Values estimated by a neural network for known or invented materials:

Calculations on a SrMoO4(001) (I41/a)/AlN(11-20) (P63mc) stack with ML-r2SCAN+rVV10 with HSE06 band edges yield a ΔEv (SrMoO4 relative to AlN) of -1.82 eV.
With ML-r2SCAN+rVV10, we obtain for amorphous Sb19Ge42Te25Se14 (remark: a learned potential made the glass) a formation energy E_f of 0.04 eV per atom.
Calculations on InAl7As8 (F-43m) with ML-DFT-r2SCAN yield a r2SCAN-calculated ε_inf of 8.7.
With ML-DFT-r2SCAN, we obtain for non-crystalline Fe85Co7Si4P4 (at.%) (remark: a learned potential made the glass) a density of 7.48 g cm⁻³.
Calculations on Mg9Cu4Y11 (Cmmm, orthorhombic) with ML-DFT-r2SCAN yield an unscreened plasma frequency of 2.46 eV.
Calculations on TaCuNa2Te4 (C2/c, monoclinic) with ML-DFT-r2SCAN yield a r2SCAN-calculated ε_inf of 6.01.
With ML-DFT-r2SCAN, we obtain for Fe and Y on each other's sites in YFeSi (P4/nmm) (charge: 0) an E_f (close antisite pair) of 3.93 eV.
With ML-r2SCAN+rVV10, we obtain for FeAl3Si2(001) (Pbcn)/MgSb2O6(100) (P42/mnm) (remark: this method failed a lab check) a work of separation per unit area of 3.96 J m-2.